Values estimated by a neural network for known or invented materials

| crystal | theory | remark | work of separation [J/m^2] |
|---|---|---|---|
| cubic CaSe (100) grown on paraelectric BaAl$_{2}$O$_{4}$ (0001) | ML-r²SCAN+rVV10 | this method failed a lab check | 1.2 |
| rhombohedral Zr$_{3}$O (11$\bar{2}$3) grown on hexagonal WSe$_{2}$ (0001) | ML-r²SCAN+rVV10 | this method failed a lab check | 1.3 |
| rhombohedral BaNiF$_{6}$ (10$\bar{1}$0) grown on tetragonal PrOBr (001) | ML-r²SCAN+rVV10 | this method failed a lab check | 0.3 |
| rhombohedral MoS$_{2}$ (0001) grown on orthorhombic AuSn$_{4}$ (001) | ML-r²SCAN+rVV10 | this method failed a lab check | 0.4 |